Throughout this document, values are a machine-learned model's estimates of what the named functional would produce, not calculations or measurements. Some random noise has been added.

For Sc on the Si sublattice and Al substituting for Si on neighbouring sites in Si, ML-predicted HSE06 gives the binding energy (separated minus paired, all defects neutral) as about 0.89 eV.
Question: For Be on the Si sublattice at the interface that Si(110) forms with ErBi (remark: an idealized interface), what is the interfacial dopant segregation energy in ML-predicted r2SCAN? Answer: about -2.0 eV.
If you need the segregation energy per atom (most stable interface position minus a position inside the semiconductor) for interstitial W at the junction of Ru (hcp) and Ge(110) (remark: an idealized interface), ML-predicted r2SCAN gives -4.31 eV.
The entry for the Eu/Si(001) heterointerface hosting the H_i defect (remark: an idealized interface) records the ML-predicted r2SCAN segregation energy (energy change on moving the dopant from inside the semiconductor to its most stable interface site) as -4.8 eV.
